| compound | symmetry | method | valence-band spin splitting [meV] |
|---|---|---|---|
| LiBS2 | P-1 | ML-r2SCAN with spin–orbit coupling | 0.0 |